The ML-estimated static permittivity of GdH₂SeNO₇ is generally given as 6.1.
Similarly, the ML-estimated static permittivity of BaSrAs₂O₇ is 9.
HfCu₃O₅; ML-estimated ε_0; 18
Here, MnCS₃ has an ML-estimated zero-frequency dielectric constant of 9.
cobalt(III) oxyfluoride (CoOF) — ML-estimated static dielectric constant: 8.8